Estimates for ideal, clean interfaces

Crystal; Theory; Remark; Result
NdMg2(111) (Fd-3m) grown on Ta3AlC2(0001) (P6_3/mmc); surrogate r2SCAN+rVV10; -; ideal work of separation (W_sep) 3.18 J/m^2
TaC(100) (Fm-3m) grown on ZrH2(112) (I4/mmm); surrogate r2SCAN+rVV10; -; ideal work of separation (W_sep) 2.15 J/m^2
Sr(111) on top of TiAl-terminated Ti3AlN(001); surrogate r2SCAN+rVV10; this method has passed no lab check, and failed one on pairs that react; separation work 1.41 J/m^2
YRh2(110) (Fd-3m) grown on Zr2Se(100) (Pnnm); surrogate r2SCAN+rVV10; -; ideal work of separation (W_sep) 2.63 J/m^2
ThP(100) (Fm-3m) grown on LaS(100) (Fm-3m); surrogate r2SCAN+rVV10; -; ideal work of separation (W_sep) 1.93 J/m^2
V5Si3(110) (I4/mcm) grown on GeS(100) (Pnma); surrogate r2SCAN+rVV10; this method failed a lab check: work of separation; ideal work of separation (W_sep) 2.57 J/m^2
ScTe(10-10) (P6_3/mmc) grown on La2O2Se(0001) (P-3m1); surrogate r2SCAN+rVV10; this method failed a lab check: work of separation; ideal work of separation (W_sep) 0.71 J/m^2
AlInN2(010) (Pmc2_1) [wurtzite (10-10)] grown on AgCd2GaS4(110) (Pmn2_1); surrogate r2SCAN+rVV10; -; ideal work of separation (W_sep) 1.14 J/m^2
Re(0001) on top of Mo2C(101); surrogate r2SCAN+rVV10; this method has passed no lab check, and failed one on pairs that react; separation work 4.54 J/m^2
Pm-3n Nb3Te(100) on P63/mmc WS2(0001); surrogate r2SCAN+rVV10; this method failed a lab check: work of separation; ideal work of separation (W_sep) 1.27 J/m^2
Ta3Al2C(110) (P4_132) grown on LiZnN(110) (F-43m); surrogate r2SCAN+rVV10; this method failed a lab check: work of separation; ideal work of separation (W_sep) 2.92 J/m^2
Sc(0001) on ZnTiO3(10−14) (ilmenite structure); surrogate r2SCAN+rVV10; this method failed a lab check: a work of adhesion's change between two substrates; separation work 3.19 J/m^2
Pm-3m Sr3SnO(100) on P-6m2 WN(10-10); surrogate r2SCAN+rVV10; -; ideal work of separation (W_sep) 1.89 J/m^2
YPt3(111) (Pm-3m) grown on LaFeO3(110) (Pnma); surrogate r2SCAN+rVV10; this method failed a lab check: work of separation; ideal work of separation (W_sep) 1.81 J/m^2
YOF(0001) (R-3m) grown on ZnCN2(110) (I-42d); surrogate r2SCAN+rVV10; -; ideal work of separation (W_sep) 0.49 J/m^2
PtCoO2(01-12) (R-3m) grown on Na(110) (Im-3m); surrogate r2SCAN+rVV10; -; ideal work of separation (W_sep) 1.59 J/m^2